Surrogate-model predictions for known or invented materials (not calculations).

[ML-r2SCAN+rVV10] (010)-oriented monoclinic Cd₂AsCl₂ surface (P2₁/c): ionization potential = 5.51 eV